rhombohedral K<sub>2</sub>LaScTe<sub>4</sub> (R-3) by ML-r²SCAN+rVV10 → mean electron mass 1.08 electron masses